Compound & Method & Areal energy density of the interface [J/m^2] \\
\hline
4H-SiC (000-1)–TiFe interface & ML-r²SCAN & 2.15 \\
MgLa on c-BN(001) & ML-r²SCAN & 2.41 \\
InGaAs2 (110)–TiCu2Al interface & ML-r²SCAN & 0.86 \\
VH2 on AlGaAs2(001) & ML-r²SCAN & 1.17 \\
AlP (001)–Ca5Si3 interface & ML-r²SCAN & -0.22 \\
Lu on N-terminated diamond(001) & ML-r²SCAN & -0.20 \\
4H-SiC (000-1)–Ni2Si interface & ML-r²SCAN & 1.90 \\
AlN (000-1)–LaZn5 interface & ML-r²SCAN & 1.59 \\
c-BN (001)–NiP3 interface & ML-r²SCAN & 4.19 \\
BeTe (110)–ScNi2 interface & ML-r²SCAN & 0.30 \\
CdTe (110)–K interface & ML-r²SCAN & -2.01 \\
ZnO (0001)–Lu interface & ML-r²SCAN & -7.10 \\
ScAg4 on ZnO(10-10) & ML-r²SCAN & -1.47 \\
HfW2 on AlGaN2(0001) & ML-r²SCAN & -0.81 \\
3C-SiC (110)–Zr interface & ML-r²SCAN & 0.51 \\
AlAs (110)–LaB6 interface & ML-r²SCAN & 1.48 \\
WIr on AlN(0001) & ML-r²SCAN & 2.78 \\
O-terminated diamond (001)–Na interface & ML-r²SCAN & -3.38 \\
TiC on GaN(10-10) & ML-r²SCAN & 0.69 \\
CdZnTe2 (110)–Eu interface & ML-r²SCAN & -3.91 \\
Mg2Er on AlGaAs2(001) & ML-r²SCAN & -0.97 \\
4H-SiC (000-1)–HfPt3 interface & ML-r²SCAN & 1.41 \\
Mo5Si3 on AlSb(001) & ML-r²SCAN & 1.55 \\
IrGa on In2AsP(110) & ML-r²SCAN & 0.67 \\